Surrogate-model predictions

formula & space group & system & functional & result \\
\hline
3C-SiC & - & Au interstitial in charge state -1 & ML-r2SCAN & migration energy 1.81 eV \\
ZrO2 & - & Se(O) diffusing via V(O) [0], tetragonal & estimated HSE06 & migration barrier 2.71 eV \\
α-quartz SiO2 & - & As substituting O and migrating via a O vacancy with charge -1 & ML-predicted r2SCAN & hopping barrier for long-range diffusion 4.63 eV \\
Sc2O3 & Ia-3 & F migration by the interstitial mechanism, bixbyite, charge -1 & surrogate HSE06 & hopping barrier for long-range diffusion 1.73 eV \\
GaP & F-43m & Bi in interstitial configuration in the +1 charge state, zinc-blende & ML-estimated r2SCAN & diffusion barrier 1.09 eV \\
Y2O3 & - & interstitial Te atom in the -2 charge state, bixbyite & ML-estimated r2SCAN & migration barrier 1.6 eV \\
HfO2 & P21/c & P migration by the vacancy mechanism, monoclinic, on O's site, paired with a vacancy of O, charge +1 & ML-estimated r2SCAN & migration barrier 2.5 eV \\